Estimates from a network trained on simulations for possibly hypothetical materials

According to ML-r²SCAN, amorphous SiO2/HfO2 with an oxide layer of 50% Rb and 50% Tl (remark: a learned potential made the glass; this method failed a lab check; the HfO2 is largely crystalline) has a ΔVt of -1.617 V.
At the ML-r²SCAN level, Sr₄MnO₆ in R-3c, no. 167 shows an estimated bandgap energy of 2.63 eV.
According to ML-r2SCAN+rVV10, the (110) facet of GaAl₂P₃ in Cmc2₁, no. 36 has a surface energy σ of 1.04 J m⁻².
According to ML-r²SCAN, the (001) facet of KNaCd₂Si₄O₁₀F₂ in C2/m, no. 12 has an E_vac − E_VBM of 6.12 eV.
According to an ML model of the bands' velocities (r2SCAN, with PBEsol's spin-orbit correction), Hf₃BN₂ in Immm, no. 71 has an unscreened plasma frequency ωp from the r²SCAN functional of 5.25 eV.
At the ML-r²SCAN level, Zr₅PdBi₃ in P6₃/mcm, no. 193 shows a plasma frequency of 2.79 eV.
According to ML-r²SCAN, crystalline AuNb on amorphous HfO2 (remark: a learned potential made the glass; this method failed a lab check) has an effective work function of 4.05 eV.
According to ML-r2SCAN with HSE06's shift, a-Si₀.₆₁Ti₀.₃₉O₂ (remark: a learned potential made the glass; this method failed a lab check) has an estimated Tauc gap of 4.68 eV.
According to ML-HSE, the (110) facet of TlF·2H₂O in Pmc2₁, no. 26 (from the bulk band edges) has an E_vac − E_VBM of 6.61 eV.
At the ML-r2SCAN+rVV10 level, C₁₀H₁₀Br₂CrTa₂O₂ in C2/c, no. 15 shows a hole eff. mass of 21.7 m_0.
At the ML-r²SCAN level, nickel arsenide in R-3m, no. 166 shows a bulk modulus K of 130 GPa.
At the ML-r²SCAN level, a neutral vacant N site in Ca₃B₂N₄ in Cmce, no. 64 (N-rich) shows a ΔEf of 4.26 eV.
At the ML-r2SCAN with HSE06's shift level, amorphous P59Mo41 oxynitride with 9% N (remark: a learned potential made the glass; this method failed a lab check) shows an estimated Tauc gap of 3.76 eV.
At the ML-r²SCAN level, a neutral vacant Ge site in Ca₂AgGe₃ in Fmmm, no. 69 (Ge-rich) shows a ΔEf of 1.55 eV.
According to ML-r2SCAN with hybrid band edges, amorphous Ta0.9Nb0.1O2.14N0.24 on 4H-SiC (remark: a learned potential made the glass; this method failed a lab check) has an electron tunneling barrier of 0.03 eV.
At the ML model of the study of adsorption in HSE06+D4 (starting from r2SCAN's structures) level, the (11-20) facet of Bi₉AuSe₁₂ in R-3m, no. 166 shows a ΔE_O* (HSE06+D4) of 1.24 eV.
According to ML-r²SCAN, Ba₆Nb₂O₁₁ in P1, no. 1 has a ΔHf of -3.09 eV/atom.
According to ML-r²SCAN, the (131) surface of LaAu2Sn3 in C2/m has a surface energy σ of 0.64 J m⁻².
At the ML model of a learned potential level, a-Si₀.₇₈Al₀.₂₂O₁.₈₉ shows a density of 2.27 g cm⁻³.
At the ML-r2SCAN+U level, Mg₇PtW₁₆O₃₂ in P2/c, no. 13 shows a bulk modulus K of 176 GPa.
At the ML-r2SCAN and PBEsol+U level, ZnCd₃TeSe₃ in Pmn2₁, no. 31 shows a high-frequency relative permittivity of 7.39.
According to ML-HSE06 + spin-orbit coupling, In0.25Ga0.75As0.125Sb0.875/In0.3125Al0.6875As0.3125Sb0.6875 on GaSb(001) (remark: this method failed a lab check) has a CBM of In₀.₃₁₂₅Al₀.₆₈₇₅As₀.₃₁₂₅Sb₀.₆₈₇₅ relative to In₀.₂₅Ga₀.₇₅As₀.₁₂₅Sb₀.₈₇₅ of 0.55 eV.
At the ML-r2SCAN+rVV10 with HSE06 band edges level, the BaF₂(111) (fluorite type)–Be(0001) interface shows a φBn of 3.41 eV.
At the ML-r2SCAN with HSE06 band edges level, TiSb on GaP(001) (remark: this method failed a lab check) shows a φBn of 1.04 eV.